Compound	Symmetry	Theory	Mean field temperature [K]
hexagonal SrLa₈Co₄	P6₃/m	ML-r2SCAN	112
tetragonal Nb₂Mn	I4/mmm	ML-r2SCAN	114